formula & symmetry & system & theory & remark & result \\
\hline
TlOsH2Br8 & C2/m & - & ML-HSE & - & estimated band gap 1.01 eV \\
Mg$_{2}$In$_{2}$SeS$_{4}$ & P-3m1, trigonal & $\mathrm{C_{i}}$ defect & an ML model of the study of a defect (r²SCAN+rVV10, against HSE06's band edges) & further charges may be stable & defect formation energy for a midgap Fermi level, minimized over the allowed atomic chemical potentials 3.83 eV \\
CaSc4In5 & P4/mmm & (001) surface & ML-r²SCAN & - & E$_{vac}$ − E$_{F}$ 2.66 eV \\
Ga$_{4}$GeSb$_{2}$Te & I-42m, tetragonal & $\mathrm{P_{Te}}$ defect, at the allowed chemical potentials that minimize its formation energy & ML-r²SCAN+rVV10 with HSE06 band edges & further charges may be stable & defect formation enthalpy with the Fermi energy at midgap 0.15 eV \\